Rough figures, taken from calculations and perturbed at random

approximate HSE06 predicts that a complex of O at an interstitial site and the S_O substitutional defect at nearest-neighbour separation in baddeleyite-type HfO2 (remark: S_O–O_i(+4) has rearranged away from the named sites) has a binding energy (positive if they attract) (S_O(+4) + O_i(0) → S_O–O_i(+4)) of 3.51 eV.

approximate HSE06 gives a V_O vacancy paired with a V_Zr vacancy in m-ZrO2 a -2/-3 charge-state transition energy above the VBM of 4.82 eV.

approximate hybrid DFT (HSE06) gives substitutional vanadium on the Si site next to substitutional Be on the Si site in 4H-silicon carbide a (0/-) acceptor level above the valence band of 0.6 eV.

approximate HSE06 gives a complex of a single Ge atom replacing Ga and the Hf_Ga substitutional defect at nearest-neighbour separation in monoclinic Ga2O3 an energy gain upon Ge_Ga(+1) + Hf_Ga(+1) → Ge_Ga–Hf_Ga(+2) of -0.26 eV.

approximate HSE06 gives the first-neighbour pair formed by the C-on-N substitution and Mg substituting for Ga in wurtzite GaN a neutral complex dissociation energy of 0.9 eV.